Estimates, from a fitted model

For each compound: ML-estimated volume per atom [Å³]; ML-estimated bulk modulus [GPa]; ML-estimated thermal conductivity [W/(m K)]; ML-estimated Young's modulus [GPa]
Na8GdSb5Pb: 29 27.3 0.86 38.1
Tm2Ge2N: 18.2 113 12.8 154
Dy2Mn4NiGe2: 16.9 89 4.00 142
Cs2RbLaB2O6: 18.2 48.3 1.03 48.5
Eu3Y3Sn2Ge6Pd8: 20 92 7.6 98
Tb5Co2O6 (terbium cobalt oxide): 14.6 137 2.57 176
Rb4Re6S13: 23 36.6 2.35 51
Ag3InTe3 (silver indium telluride) (space group #14): 28 33.6 0.337 32.3